Rough figures, taken from calculations and perturbed at random

When C on Al's site next to La on Al's site in α-Al2O3 (R-3c) is calculated with approximate HSE06, the binding energy (positive if they attract) (C_Al(-1) + La_Al(0) → C_Al–La_Al(-1)) is 0.72 eV.
We ran approximate HSE06 on a complex of a carbon atom occupying a nitrogen lattice site and a germanium atom occupying a gallium lattice site in wurtzite gallium nitride and found that its binding energy (positive if they attract) (between neutral defects) is 3.37 eV.
When Cu on Ga's site next to S on As's site in zinc-blende GaAs (F-43m) is calculated with approximate HSE06, the binding energy (positive if they attract) (Cu_Ga(-2) + S_As(+1) → Cu_Ga–S_As(-1)) is 1.21 eV.
When Hf on Al's site next to a vacancy of O in rhombohedral LaAlO3 (R-3c) is calculated with approximate HSE06, the binding energy (positive if they attract) (Hf_Al(+1) + v_O(0) + e⁻ → Hf_Al–v_O(0)) is 0.44 eV.
We ran approximate HSE06 on a complex of a phosphorus atom occupying a germanium lattice site and a germanium monovacancy in α-quartz germanium dioxide (P3121, #152) (remark: P_Ge–v_Ge(-3) may not be converged; P_Ge–v_Ge can rearrange into a lower defect; v_Ge(-4) may not be converged; v_Ge can rearrange into a lower defect) and found that its binding energy (positive if they attract) (P_Ge(+1) + v_Ge(-4) → P_Ge–v_Ge(-3)) is 2.97 eV.
We ran approximate HSE06 on Sc on Zr's site next to Ta on Zr's site in monoclinic ZrO2 (P21/c) and found that its binding energy (positive if they attract) (Sc_Zr(-1) + Ta_Zr(+1) → Sc_Zr–Ta_Zr(0)) is 0.36 eV.
We ran approximate HSE06 on a complex of an aluminum atom occupying a lanthanum lattice site and a germanium atom occupying a lanthanum lattice site in A-type lanthanum oxide and found that its binding energy (positive if they attract) (between neutral defects) is 0.18 eV.
When Zn on Al's site next to a vacancy of N in wurtzite AlN (P63mc) is calculated with approximate HSE06, the binding energy (positive if they attract) (between neutral defects) is 4.81 eV.
We ran approximate HSE06 on a complex of a fluorine atom occupying an oxygen lattice site and an oxygen monovacancy in low quartz (silica) (remark: the host may rearrange around F_O(0)) and found that its binding energy (positive if they attract) (F_O(0) + v_O(0) → F_O–v_O(0)) is 0.81 eV.
When a complex of a lanthanum atom occupying a zirconium lattice site and a magnesium atom occupying a hafnium lattice site in ordered Hf0.5Zr0.5O2 (Pc, #7) (ordered alloy) is calculated with approximate HSE06 (remark: the host may rearrange around La_Zr–Mg_Hf(0); the host may rearrange around Mg_Hf(+1); a lower state of Mg_Hf(+1) may be missing), the binding energy (positive if they attract) (La_Zr(-1) + Mg_Hf(+1) → La_Zr–Mg_Hf(0)) is 1.62 eV.
When a complex of a niobium atom occupying a tungsten lattice site and a hydrogen interstitial defect in tungstenite (tungsten disulfide) (P63/mmc, #194) is calculated with approximate HSE06, the binding energy (positive if they attract) (between neutral defects) is 2.15 eV.
When a complex of a calcium atom occupying a gallium lattice site and a zirconium atom occupying a gallium lattice site in monoclinic gallium oxide is calculated with approximate HSE06, the binding energy (positive if they attract) (Ca_Ga(0) + Zr_Ga(+1) → Ca_Ga–Zr_Ga(+1)) is 0.23 eV.
When a complex of a nitrogen atom occupying an oxygen lattice site and a tantalum atom occupying a tin lattice site in rutile tin dioxide is calculated with approximate HSE06, the binding energy (positive if they attract) (between neutral defects) is 1.36 eV.
We ran approximate HSE06 on a complex of a lanthanum atom occupying a strontium lattice site and a lanthanum atom occupying a strontium lattice site in antiferrodistortive strontium titanate (remark: sensitive to the host's soft mode; the perfect host can distort, which the reference lacks) and found that its binding energy (positive if they attract) (La_Sr(+1) + La_Sr(+1) → La_Sr–La_Sr(+2)) is -0.27 eV.
We ran approximate HSE06 on a complex of a phosphorus atom occupying a carbon lattice site and a hydrogen interstitial defect in 4H-silicon carbide (P63mc, #186) and found that its binding energy (positive if they attract) (between neutral defects) is 2.48 eV.
When a complex of a fluorine atom occupying an oxygen lattice site and a hydrogen interstitial defect in α-tin monoxide is calculated with approximate HSE06, the binding energy (positive if they attract) (Fermi level at mid-gap) is 0.24 eV.
We ran approximate HSE06 on a complex of a nitrogen interstitial defect and a nitrogen interstitial defect in monoclinic hafnium oxide (remark: N_i can rearrange into a lower defect) and found that its binding energy (positive if they attract) (N_i(-1) + N_i(-1) → N_i–N_i(-2)) is 1.97 eV.
We ran approximate HSE06 on Al on Sc's site next to interstitial H in cubic Sc2O3 (Ia-3) and found that its binding energy (positive if they attract) (between neutral defects) is -0.45 eV.
We ran approximate HSE06 on a complex of a nitrogen atom occupying a selenium lattice site and a tantalum atom occupying a tungsten lattice site in 2H-tungsten diselenide (P63/mmc, #194) and found that its binding energy (positive if they attract) (between neutral defects) is 0.23 eV.
We ran approximate HSE06 on a complex of a zirconium atom occupying an yttrium lattice site and a zirconium atom occupying an yttrium lattice site in C-type yttrium oxide and found that its binding energy (positive if they attract) (Zr_Y(+1) + Zr_Y(+1) → Zr_Y–Zr_Y(+2)) is -0.55 eV.
We ran approximate HSE06 on As on Te's site next to a vacancy of Cd in zinc-blende CdTe (F-43m) (remark: As_Te–v_Cd(+3) can rearrange into a lower defect; As_Te–v_Cd can rearrange into a lower defect; the host may rearrange around As_Te(+1)) and found that its binding energy (positive if they attract) (As_Te(+1) + v_Cd(0) + 2 h⁺ → As_Te–v_Cd(+3)) is 2.32 eV.
When a complex of a carbon atom occupying a sulfur lattice site and a rhenium atom occupying a molybdenum lattice site in molybdenite (molybdenum disulfide) (P63/mmc, #194) is calculated with approximate HSE06 (remark: the donor level of Re_Mo is probably too deep), the binding energy (positive if they attract) (C_S(-1) + Re_Mo(0) → C_S–Re_Mo(-1)) is 1.17 eV.
When a complex of substitutional aluminum and substitutional germanium in c-silicon is calculated with approximate HSE06, the binding energy (positive if they attract) (Fermi level at mid-gap) is 0.35 eV.
We ran approximate HSE06 on Si on Ge's site next to a vacancy of Ge in diamond-cubic Ge (Fd-3m) and found that its binding energy (positive if they attract) (between neutral defects) is -0.2 eV.
When Cl on O's site next to N on O's site in Cu2O (Pn-3m) is calculated with approximate HSE06 (remark: Cl_O–N_O can rearrange into a lower defect), the binding energy (positive if they attract) (Cl_O(+1) + N_O(-1) → Cl_O–N_O(0)) is 1.51 eV.
When a complex of a boron atom occupying a silicon lattice site and a boron atom occupying a silicon lattice site in zinc-blende Si0.5Ge0.5 (F-43m, #216) (ordered alloy) is calculated with approximate HSE06 (remark: B_Si–B_Si(-2) can rearrange into a lower defect; B_Si(-1) can rearrange into a lower defect), the binding energy (positive if they attract) (B_Si(-1) + B_Si(-1) → B_Si–B_Si(-2)) is -0.54 eV.
We ran approximate HSE06 on a complex of a magnesium atom occupying a silicon lattice site and an oxygen interstitial defect in beta-silicon nitride (remark: Mg_Si–O_i can rearrange into a lower defect) and found that its binding energy (positive if they attract) (Mg_Si(-1) + O_i(0) → Mg_Si–O_i(-1)) is 1.22 eV.
When a complex of boron on the nitrogen site and boron on the nitrogen site in h-boron nitride is calculated with approximate HSE06 (remark: B_N(+1) may not be converged), the binding energy (positive if they attract) (Fermi level at the valence band's top) is 2.73 eV.
We ran approximate HSE06 on a complex of a carbon atom occupying a nitrogen lattice site and a hydrogen interstitial defect in sinoite (disilicon dinitride oxide) (remark: C_N–H_i(-2) is lower with its parts further apart) and found that its binding energy (positive if they attract) (Fermi level at the conduction band's bottom) is -0.65 eV.
When Al on In's site next to C on O's site in bixbyite In2O3 (Ia-3) is calculated with approximate HSE06, the binding energy (positive if they attract) (Al_In(0) + C_O(+2) → Al_In–C_O(+2)) is 0.95 eV.
When a complex of an oxygen atom occupying a fluorine lattice site and a fluorine monovacancy in cubic calcium fluoride is calculated with approximate HSE06, the binding energy (positive if they attract) (O_F(-1) + v_F(-1) → O_F–v_F(-2)) is -0.84 eV.